| Crystal | Functional | Remark | Result |
|---|---|---|---|
| β-Al<sub>0.5</sub>In<sub>0.25</sub>Ga<sub>1.25</sub>O<sub>3</sub>/β-In<sub>0.5</sub>Ga<sub>1.5</sub>O<sub>3</sub> (substrate: β-Ga<sub>2</sub>O<sub>3</sub>(−201)) | an ML model of a dielectric-dependent hybrid + spin-orbit coupling | this method failed a lab check | barrier height for holes going from β-Al<sub>0.5</sub>In<sub>0.25</sub>Ga<sub>1.25</sub>O<sub>3</sub> to β-In<sub>0.5</sub>Ga<sub>1.5</sub>O<sub>3</sub> -0.17 eV |
| SrSnO<sub>3</sub>/LaGa<sub>0.75</sub>Sc<sub>0.25</sub>O<sub>3</sub> (substrate: KTaO<sub>3</sub>(001)) | an ML model of a dielectric-dependent hybrid + spin-orbit coupling | this method failed a lab check | barrier height for holes going from SrSnO<sub>3</sub> to LaGa<sub>0.75</sub>Sc<sub>0.25</sub>O<sub>3</sub> -0.72 eV |